Neural-network predictions (not first-principles results)

## Ca-terminated CaSnO3(010) with a RuAl(110) overlayer
ML-r2SCAN+rVV10 with HSE06 band edges results
n-SBH: 0.41 eV

## Al-terminated LiAlO2(101) with a Re(0001) overlayer
ML-r2SCAN+rVV10 with HSE06 band edges results
n-SBH: 3.18 eV

## YF3(001) with a K(110) overlayer
ML-r2SCAN+rVV10 with HSE06 band edges results
n-SBH: 2.32 eV

## HfGeO4(112) with a Cu3Au(111) overlayer
ML-r2SCAN+rVV10 with HSE06 band edges results
n-SBH: 3.06 eV

## CaZrO3(001) with an Au(111) overlayer
ML-r2SCAN+rVV10 with HSE06 band edges results
n-SBH: 2.66 eV

## Cr(110) on CaSnO3(001) (orthorhombic perovskite structure)
ML-r2SCAN+rVV10 with HSE06 band edges results
n-SBH: 0.06 eV

## Ca-terminated CaSnO3(010) with an Au(111) overlayer
ML-r2SCAN+rVV10 with HSE06 band edges results
n-SBH: 1.62 eV

## rutile-type TiO2(110) with a Cu(001) overlayer
ML-r2SCAN+rVV10 with HSE06 band edges results
n-SBH: 0.46 eV